# Values estimated by a neural network for materials that may not exist (not calculations)

With ML-r2SCAN, we obtain for Al4As6O6S2Sn9 (space group F-43m) a plasma frequency of 1.35 eV. Calculations on Cu2As on InAlAs2(001) with ML-r²SCAN with HSE06 band edges (remark: this method failed a lab check) yield an electron Schottky barrier of 0.66 eV. Calculations on a-Nb0.85Hf0.15O0.834N1.061 with ML-r2SCAN (remark: a learned potential made the glass) yield a static relative permittivity of 31.3. With ML-r²SCAN+rVV10, we obtain for a (10-11) slab of In2KSb2 (space group P6_3/mmc) a γ_surf of 0.46 J/m^2. With ML-r²SCAN+rVV10 with HSE06 band edges, we obtain for 1L-MoS2 contacted by Zn(0001) (remark: this method failed a lab check) an electron Schottky barrier of 0.37 eV. With ML-r2SCAN, we obtain for a (010) slab of S2SrZn (space group Cmc2_1) a γ_surf of 0.51 J/m^2. With ML-r2SCAN, we obtain for the (133) surface of V2CoRh6 (space group Fmmm) a γ_surf of 2.37 J/m^2. Calculations on a-(La2O3)0.389(TiO2)0.375(GeO2)0.236 with ML-r²SCAN with HSE06's shift (remark: a learned potential made the glass; this method failed a lab check) yield an estimated Tauc optical gap of 4.75 eV. Calculations on a TiTc(100) (Pm-3m) contact on GeTe(100) (Fm-3m) with ML-r²SCAN+rVV10 with HSE06 band edges (remark: this method failed a lab check) yield an electron Schottky barrier of 0.33 eV. Calculations on a (011) slab of Ni2Se (space group Cmcm) with ML-r2SCAN yield a workfunction of 4.80 eV. With ML-r2SCAN, we obtain for ZrSc6TiPd3O16 (space group C2/m) an electron effective mass m* of 1.96 m0. Calculations on a (11-22) slab of Hf4In2N3 (space group P-31m) with ML-r2SCAN yield a γ_surf of 1.43 J/m^2. Calculations on a (100) slab of AsNa3S4 (space group I-43m) with ML-r²SCAN+rVV10 yield an ionisation energy of 6.14 eV. Calculations on Ag2Si2O5 (space group Ccc2) with ML-r2SCAN (remark: without LO-TO splitting) yield a highest phonon wavenumber at q = 0 (without LO–TO splitting) of 1113 1/cm. With ML-r2SCAN, we obtain for TlPrBr4 (space group P-1) a bulk modulus B_0 of 15.6 GPa. Calculations on the B_C defect in C3Sc4 (space group I-43d) with ML-r²SCAN with HSE06 band edges (remark: further charges may be stable) yield a (-1/0) level relative to the valence band maximum of 0.00 eV. Calculations on O6SnTi2 (space group C2/m) with ML-r2SCAN yield a G-modulus of 95 GPa. With ML-HSE06+SOC, we obtain for the junction between In0.3125Al0.6875As0.75P0.25 and AlGaAs (Al fraction 0.5) grown on GaAs0.625P0.375(110) (remark: this method failed a lab check) a valence band step from the second layer to the first layer of -0.07 eV. With ML-r2SCAN, we obtain for a-(SiO2)0.658(Nb2O5)0.181(Na2O)0.094(B2O3)0.067 (remark: a learned potential made the glass) a static relative permittivity of 7.37. Calculations on O5Ta2 (space group Pbam) with ML-r2SCAN yield an ε(0) of 33.9. Calculations on KO6SrTaTi (space group P3m1) with ML-r2SCAN (remark: without LO-TO splitting) yield a highest phonon wavenumber at q = 0 (without LO–TO splitting) of 886 1/cm. Calculations on a-(SiO2)0.701(Al2O3)0.221(Y2O3)0.078 with an ML model of a learned potential yield a mass density of 2.74 g/cc. Calculations on a (101) slab of OSSrZn (space group P4/nbm) (from the bulk band edges) with ML-HSE06 yield an ionisation energy of 5.32 eV. With ML-r2SCAN, we obtain for AlCaO6Ru (space group P312) a bulk modulus B_0 of 111 GPa.